Estimates, from a fitted model

Columns: ML-estimated compression modulus [GPa]; ML-estimated room-temperature thermal conductivity [W/(cm K)]; ML-estimated atomic volume [Å³ per atom]
TbMgH₅ | 63 0.0393 9.63
Mn₈Te₈Ru | 40.3 0.0155 25.3
Hf₂O | 188 0.228 15.24
BiO (Fm-3m, no. 225) | 92 0.310 17.48
In₀.₉₅Ga₀.₀₅AlTe₃ | 25.9 0.0083 33.5
BaMg(SiO₃)₂ | 80 0.0254 13.14
Ir₀.₄₇Re₀.₅₃ | 373 0.73 14.23
Sr₂P | 36.8 0.058 33.8
Sc₆N₅ | 191 0.311 12.25
Si₀.₀₃Sn₀.₉₇ | 49.7 0.353 29.5
Zr₀.₉₇Y₀.₀₃O₁.₉₇₁ | 181 0.055 11.46
LaOs₁.₆Fe₂.₄As₁₂ | 129 0.0321 17.62
SmNi₃B | 143 0.214 12.76
Ce0.01Sm0.99 | 37.1 0.080 33.4
Ta₀.₄₆W₀.₅₄B | 335 0.438 10.57
YC2I2 (P4/mbm) | 23.3 0.0233 26.8
Zr₄Ru₂O | 183 0.0343 16.90
Yb2TeO2 | 92 0.0278 18.32
MnNb4FeO8 | 180 0.0288 11.70
Li₂Zn₆O₇ (P4₂nm, no. 102) | 117 0.115 11.31
ZnIn₂O₄ (Fd-3m, no. 227) | 166 0.108 12.49
MnCuNi | 122 0.412 12.46
Pr₂ErAs | 51 0.0498 28.8
Cs₂LaNb₂VO₁₀ | 61 0.0105 16.74